Properties predicted by machine learning for possibly hypothetical materials (not calculations)

ML-r2SCAN+rVV10 run on Ca2Er15Si9N11 (P6_3/mcm), (0001) face finished: work function Φ = 3.34 eV